Machine-learning estimates, not calculations

diamond-cubic Ge [Fd-3m], Ga on Ge's site next to interstitial Fe | ML-estimated HSE06 hybrid DFT | binding energy E<sub>b</sub> for Ga<sub>Ge</sub><sup>1-</sup> + Fe<sub>i</sub><sup>1+</sup> + h⁺ ⇌ (Ga<sub>Ge</sub>-Fe<sub>i</sub>)<sup>1+</sup> (energy cost of separating the pair) 0.53 eV
diamond cubic silicon [No. 227], Mn–As defect pair (Mn<sub>i</sub>–As<sub>Si</sub>) | surrogate HSE06 hybrid DFT | binding energy E<sub>b</sub> for neutral defects (energy cost of separating the pair) 0.36 eV
HfZrO4 [Pc], Al on Zr's site next to Ca on Zr's site, an ordered alloy | surrogate HSE06 hybrid DFT | binding energy E<sub>b</sub> for Al<sub>Zr</sub><sup>1+</sup> + Ca<sub>Zr</sub><sup>0</sup> ⇌ (Al<sub>Zr</sub>-Ca<sub>Zr</sub>)<sup>1+</sup> (energy cost of separating the pair) 1.39 eV
InGaZnO4 [P2/m], In on Zn's site next to Zr on Ga's site, an ordered alloy | ML-estimated HSE06 hybrid DFT | binding energy E<sub>b</sub> for In<sub>Zn</sub><sup>1+</sup> + Zr<sub>Ga</sub><sup>1+</sup> ⇌ (In<sub>Zn</sub>-Zr<sub>Ga</sub>)<sup>2+</sup> (energy cost of separating the pair) -0.28 eV
zinc-blende indium phosphide, O–W defect pair (O<sub>i</sub>–W<sub>In</sub>) | ML-HSE06 hybrid DFT | binding energy E<sub>b</sub> for W<sub>In</sub><sup>0</sup> + O<sub>i</sub><sup>0</sup> ⇌ (W<sub>In</sub>-O<sub>i</sub>)<sup>0</sup> (energy cost of separating the pair) 0.34 eV
α-quartz germania [No. 152], Sr–Lu defect pair (SrGe–LuGe) | ML-estimated HSE06 hybrid DFT | binding energy E<sub>b</sub> for Fermi level in the middle of the gap (energy cost of separating the pair) 0.67 eV
wurtzite ZnO [P63mc], Nb on Zn's site next to interstitial Be | ML-estimated HSE06 hybrid DFT | binding energy E<sub>b</sub> for Nb<sub>Zn</sub><sup>3+</sup> + Be<sub>i</sub><sup>2+</sup> ⇌ (Nb<sub>Zn</sub>-Be<sub>i</sub>)<sup>5+</sup> (energy cost of separating the pair) -2.27 eV
β-gallium(III) oxide [No. 12], O–N defect pair (O<sub>i</sub>–N<sub>O</sub>) | estimated HSE06 hybrid DFT | binding energy E<sub>b</sub> for N<sub>O</sub><sup>2+</sup> + O<sub>i</sub><sup>1+</sup> ⇌ (N<sub>O</sub>-O<sub>i</sub>)<sup>3+</sup> (energy cost of separating the pair) 1.64 eV
zinc-blende GaAs [F-43m], C on Ga's site next to Hf on Ga's site | surrogate HSE06 hybrid DFT | binding energy E<sub>b</sub> for Fermi level at the conduction band minimum (energy cost of separating the pair) 0.71 eV
cubic gallium phosphide, H–Na defect pair (H<sub>i</sub>–Na<sub>Ga</sub>) | ML-estimated HSE06 hybrid DFT | binding energy E<sub>b</sub> for neutral defects (energy cost of separating the pair) 2.75 eV
m-zirconium dioxide, vacancy–Sn defect pair (VO–SnZr) | ML-HSE06 hybrid DFT | binding energy E<sub>b</sub> for neutral defects (energy cost of separating the pair) 1.98 eV
zinc-blende SiGe [F-43m], B on Ge's site next to Pt on Si's site, an ordered alloy | ML-estimated HSE06 hybrid DFT | binding energy E<sub>b</sub> for Fermi level at the valence band maximum (energy cost of separating the pair) 0.63 eV
romarchite (tin monoxide), vacancy–Ge defect pair (VO–GeSn) | ML-estimated HSE06 hybrid DFT | binding energy E<sub>b</sub> for Fermi level in the middle of the gap (energy cost of separating the pair) 0.13 eV
c-indium(III) oxide, Se–Na defect pair (SeO–NaIn) | estimated HSE06 hybrid DFT | binding energy E<sub>b</sub> for Na<sub>In</sub><sup>2-</sup> + Se<sub>O</sub><sup>2+</sup> ⇌ (Na<sub>In</sub>-Se<sub>O</sub>)<sup>0</sup> (energy cost of separating the pair) 2.5 eV
3C-silicon carbide [No. 216], Mg–Bi defect pair (MgC–BiC) | ML-predicted HSE06 hybrid DFT | binding energy E<sub>b</sub> for Bi<sub>C</sub><sup>1+</sup> + Mg<sub>C</sub><sup>1+</sup> ⇌ (Bi<sub>C</sub>-Mg<sub>C</sub>)<sup>2+</sup> (energy cost of separating the pair) 0.79 eV
wurtzite gallium nitride [No. 186], Li–Na defect pair (Li<sub>i</sub>–Na<sub>Ga</sub>) | ML-HSE06 hybrid DFT | binding energy E<sub>b</sub> for Fermi level at the valence band maximum (energy cost of separating the pair) 0.43 eV
cubic diamond (carbon), Pd–Ag defect pair (PdC–AgC) | estimated HSE06 hybrid DFT | binding energy E<sub>b</sub> for Fermi level in the middle of the gap (energy cost of separating the pair) 5.88 eV
θ-aluminum oxide, Si–Ni defect pair (SiAl–NiAl) | estimated HSE06 hybrid DFT | binding energy E<sub>b</sub> for Ni<sub>Al</sub><sup>1+</sup> + Si<sub>Al</sub><sup>1+</sup> ⇌ (Ni<sub>Al</sub>-Si<sub>Al</sub>)<sup>2+</sup> (energy cost of separating the pair) -0.6 eV
rutile TiO2 [P42/mnm], Al on Ti's site next to interstitial F | ML-HSE06 hybrid DFT | binding energy E<sub>b</sub> for neutral defects (energy cost of separating the pair) 0.75 eV
wurtzite aluminum nitride, Zn–Se defect pair (ZnAl–SeN) | ML-predicted HSE06 hybrid DFT | binding energy E<sub>b</sub> for Fermi level at the conduction band minimum (energy cost of separating the pair) 0.79 eV
2H-tungsten diselenide, Mn–Ta defect pair (Mn<sub>i</sub>–Ta<sub>W</sub>) | ML-HSE06 hybrid DFT | binding energy E<sub>b</sub> for Fermi level in the middle of the gap (energy cost of separating the pair) 0.96 eV
zircon-type hafnium silicate, P–As defect pair (PSi–AsSi) | estimated HSE06 hybrid DFT | binding energy E<sub>b</sub> for As<sub>Si</sub><sup>1-</sup> + P<sub>Si</sub><sup>1-</sup> ⇌ (As<sub>Si</sub>-P<sub>Si</sub>)<sup>2-</sup> (energy cost of separating the pair) 0.27 eV
zircon (ZrSiO<sub>4</sub>), F–Cl defect pair (F<sub>i</sub>–Cl<sub>O</sub>) | ML-HSE06 hybrid DFT | binding energy E<sub>b</sub> for Cl<sub>O</sub><sup>2+</sup> + F<sub>i</sub><sup>1+</sup> ⇌ (Cl<sub>O</sub>-F<sub>i</sub>)<sup>3+</sup> (energy cost of separating the pair) 0.92 eV
tetragonal rutile tin dioxide, Mg–C defect pair (MgSn–CO) | surrogate HSE06 hybrid DFT | binding energy E<sub>b</sub> for C<sub>O</sub><sup>6+</sup> + Mg<sub>Sn</sub><sup>2-</sup> ⇌ (C<sub>O</sub>-Mg<sub>Sn</sub>)<sup>4+</sup> (energy cost of separating the pair) 5.44 eV
HfO<sub>2</sub> (hafnia) [No. 29], vacancy–Mo defect pair (VHf–MoHf) | estimated HSE06 hybrid DFT | binding energy E<sub>b</sub> for Mo<sub>Hf</sub><sup>4-</sup> + V<sub>Hf</sub><sup>4-</sup> ⇌ (Mo<sub>Hf</sub>-V<sub>Hf</sub>)<sup>8-</sup> (energy cost of separating the pair) -1.55 eV
sphalerite zinc selenide, Sc–As defect pair (ScZn–AsZn) | ML-HSE06 hybrid DFT | binding energy E<sub>b</sub> for As<sub>Zn</sub><sup>0</sup> + Sc<sub>Zn</sub><sup>1+</sup> ⇌ (As<sub>Zn</sub>-Sc<sub>Zn</sub>)<sup>1+</sup> (energy cost of separating the pair) 0.2 eV
alpha-beryllium oxide, Li–Mg defect pair (Li<sub>i</sub>–Mg<sub>Be</sub>) | ML-estimated HSE06 hybrid DFT | binding energy E<sub>b</sub> for Fermi level at the valence band maximum (energy cost of separating the pair) -0.3 eV
alpha-quartz SiO2 [P3221], Te on O's site next to a vacancy of Si | ML-predicted HSE06 hybrid DFT | binding energy E<sub>b</sub> for Fermi level in the middle of the gap (energy cost of separating the pair) 8.18 eV
ZnTe [F-43m], F on Te's site next to La on Zn's site | ML-HSE06 hybrid DFT | binding energy E<sub>b</sub> for F<sub>Te</sub><sup>1-</sup> + La<sub>Zn</sub><sup>1+</sup> + e⁻ ⇌ (F<sub>Te</sub>-La<sub>Zn</sub>)<sup>1-</sup> (energy cost of separating the pair) 1.29 eV
Si<sub>2</sub>N<sub>2</sub>O (disilicon dinitride oxide) [No. 36], Hf–Ga defect pair (HfSi–GaSi) | estimated HSE06 hybrid DFT | binding energy E<sub>b</sub> for Ga<sub>Si</sub><sup>1-</sup> + Hf<sub>Si</sub><sup>2-</sup> ⇌ (Ga<sub>Si</sub>-Hf<sub>Si</sub>)<sup>3-</sup> (energy cost of separating the pair) -0.94 eV
rhombohedral LAO, C–O defect pair (C<sub>i</sub>–O<sub>Al</sub>) | ML-predicted HSE06 hybrid DFT | binding energy E<sub>b</sub> for O<sub>Al</sub><sup>0</sup> + C<sub>i</sub><sup>0</sup> ⇌ (O<sub>Al</sub>-C<sub>i</sub>)<sup>0</sup> (energy cost of separating the pair) 2.94 eV
cubic cadmium telluride, Ti–Be defect pair (TiCd–BeCd) | surrogate HSE06 hybrid DFT | binding energy E<sub>b</sub> for Be<sub>Cd</sub><sup>0</sup> + Ti<sub>Cd</sub><sup>2+</sup> ⇌ (Be<sub>Cd</sub>-Ti<sub>Cd</sub>)<sup>2+</sup> (energy cost of separating the pair) 0.03 eV